Machine-learning estimates.

Within ML-r2SCAN with HSE06's shift, non-crystalline (Sc0.5Bi0.5)2O3 (remark: a learned potential made the glass; this method failed a lab check) is found to have an estimated optical band gap Eg from the Tauc plot of 3.42 eV. amorphous Ge42S37Te18Se3 was studied in ML-r2SCAN with HSE06's shift (remark: a learned potential made the glass; this method failed a lab check), where its estimated optical band gap Eg from the Tauc plot equals 0.93 eV. non-crystalline Ti-Bi-Ca-O (cation ratio Ti:Bi:Ca = 67:23:10) was studied in ML-r2SCAN with HSE06's shift (remark: a learned potential made the glass; this method failed a lab check), where its estimated optical band gap Eg from the Tauc plot equals 3.77 eV. non-crystalline Zn-Ge-W-O (cation ratio Zn:Ge:W = 56:25:19) was studied in ML-r2SCAN with HSE06's shift (remark: a learned potential made the glass; this method failed a lab check), where its estimated optical band gap Eg from the Tauc plot equals 4.00 eV. Within ML-r2SCAN with HSE06's shift, amorphous Hf63Zr33Al4 oxide (remark: a learned potential made the glass; this method failed a lab check) is found to have an estimated optical band gap Eg from the Tauc plot of 5.27 eV. non-crystalline Y-Sr-Zr-O (cation ratio Y:Sr:Zr = 50:27:23) was studied in ML-r2SCAN with HSE06's shift (remark: a learned potential made the glass; this method failed a lab check), where its estimated optical band gap Eg from the Tauc plot equals 5.13 eV. Within ML-r2SCAN with HSE06's shift, a-Y-As (9 at.% As, balance Y) (remark: a learned potential made the glass; this method failed a lab check) is found to have an estimated optical band gap Eg from the Tauc plot of 2.34 eV. non-crystalline Si23.5Zr11.6O54.5N10.4 was studied in ML-r2SCAN with HSE06's shift (remark: a learned potential made the glass; this method failed a lab check), where its estimated optical band gap Eg from the Tauc plot equals 4.52 eV. Within ML-r2SCAN with HSE06's shift, non-crystalline Ta25.9Y7.2B2.9O32.7N31.4 (remark: a learned potential made the glass; this method failed a lab check) is found to have an estimated optical band gap Eg from the Tauc plot of 3.26 eV. non-crystalline Ge-B-Al-Si-O (cation ratio Ge:B:Al:Si = 32:31:27:10) was studied in ML-r2SCAN with HSE06's shift (remark: a learned potential made the glass; this method failed a lab check), where its estimated optical band gap Eg from the Tauc plot equals 5.31 eV. Within ML-r2SCAN with HSE06's shift, non-crystalline Nb25.5Ba11.4O39.1N24 (remark: a learned potential made the glass; this method failed a lab check) is found to have an estimated optical band gap Eg from the Tauc plot of 3.30 eV. non-crystalline Te-Se-As (12 at.% Se and 9 at.% As, balance Te) was studied in ML-r2SCAN with HSE06's shift (remark: a learned potential made the glass; this method failed a lab check), where its estimated optical band gap Eg from the Tauc plot equals 0.57 eV.